ML-r2SCAN with HSE06 band edges gives ZnO(10-10) with a Ni2In3 overlayer (remark: this method failed a lab check) an electron Schottky barrier of 0.07 eV.
ML-r2SCAN, without spin-orbit coupling, over all directions gives Hg4 Mg8 Se9 Te3 [P-1] an electron effective mass of 0.187 m₀.